formula  space group  theory  daylight through a 10 nm film [%]
CaAuO  F-43m  ML-r2SCAN+rVV10  70